Calculated results with some random noise added

{"compound": "α-Al2O3", "system": "H_i-O_i complex", "method": "approximate HSE06", "remark": "the host may rearrange around H_i–O_i(-3)", "ε(-1/-3) referenced to the valence band edge [eV]": 6.91}
{"compound": "monoclinic HfO2", "system": "Sr on Hf's site next to interstitial Li", "method": "approximate HSE06", "remark": "the host may rearrange around Sr_Hf–Li_i(+2); a lower state of Sr_Hf–Li_i(+2) may be missing; the host may rearrange around Sr_Hf–Li_i(+1)", "position of the +2/+1 level above the VBM [eV]": 0.38}
{"compound": "hafnon, HfSiO4", "system": "nearest-neighbour configuration of the V_Si defect and the P_Si substitutional defect", "method": "approximate HSE06", "remark": "P_Si–v_Si(-3) may not be converged; P_Si–v_Si can rearrange into a lower defect", "thermodynamic charge transition level (0/-3) from the valence band [eV]": 2.68}
{"compound": "wurtzite GaN", "system": "Cd at a site normally held by Ga paired with Mg on the Ga sublattice at nearest-neighbour distance", "method": "approximate HSE06", "0/-1 level relative to the VBM [eV]": 0.59}
{"compound": "beta-Si3N4", "system": "substitutional C on the N sublattice", "method": "approximate HSE06", "0/-1 thermodynamic level (from VBM) [eV]": 1.94}
{"compound": "α-quartz SiO2", "space_group": "P3221", "system": "Zr at a Si site beside substitutional S on the O sublattice", "method": "approximate HSE06", "remark": "S_O–Zr_Si(+3) may not be converged; the host may rearrange around S_O–Zr_Si(+2)", "thermodynamic charge transition level (+3/+2) from the valence band [eV]": 0.2}
{"compound": "4H-SiC", "system": "Ge occupying one Si site adjacent to the C monovacancy", "method": "approximate HSE06", "-1/-2 ionization level above the VBM [eV]": 2.75}
{"compound": "wurtzite ZnO", "system": "complex of Cu replacing a Zn atom and a vacancy on the O site", "method": "approximate HSE06", "location of ε(+1/-1) above the valence band edge [eV]": 1.76}
{"compound": "zinc-blende GaAs", "system": "substitutional Ga on the As sublattice", "method": "approximate HSE06", "(-1/-2) level measured from the valence band maximum [eV]": 0.95}
{"compound": "diamond (C)", "system": "Sn at a site normally held by C next to the N-on-C substitution", "method": "approximate HSE06", "transition level above valence band (0/-1) [eV]": 3.73}
{"compound": "In0.5Ga0.5As, with In and Ga in alternate (001) planes (the real alloy is mostly random)", "system": "missing In atom", "method": "approximate HSE06", "remark": "v_In can rearrange into a lower defect", "transition level above valence band (-1/-2) [eV]": 0.82}